Surrogate-model predictions

## beta-Ga2O3 (C2/m), Ti on Ga's site next to interstitial Mn
ML-estimated HSE06 results
remark: shallow levels aren't counted
+4/+3 level relative to the VBM: 1.09 eV

## GaP (F-43m), Ta hopping via vacancies, zinc-blende, on Ga's site, paired with a vacancy of Ga, charge -2
surrogate r2SCAN results
migration barrier: 2.2 eV

## α-Al2O3 (R-3c), nearest-neighbor pair of a Mn interstitial and Ti on the Al site
ML-HSE06 results
remark: shallow levels aren't counted
ε(+5/+4) above the valence band maximum: 0.23 eV

## rhombohedral LaAlO3, Ca on Al's site next to Ni on La's site
ML-predicted HSE06 results
association energy for Ca_Al(0) + Ni_La(+1) → Ca_Al–Ni_La(+1): 1.25 eV

## alpha-GaN, Sn on Ga's site next to interstitial F
ML-predicted HSE06 results
binding energy evaluated at the conduction band's bottom: 0.62 eV

## Al, K substituting Al and migrating via a Al vacancy, fcc
ML-predicted r2SCAN results
activation energy for migration: 1.38 eV

## zinc-blende BAs, nearest-neighbour configuration of F at a site normally held by As and a single Na atom replacing B
ML-HSE06 results
remark: shallow levels aren't counted
ε(0/-1) referenced to the valence band edge: 1.22 eV

## wurtzite AlN, As on N's site next to Mg on Al's site
ML-HSE06 results
binding energy with the Fermi level at the conduction band's bottom: -0.12 eV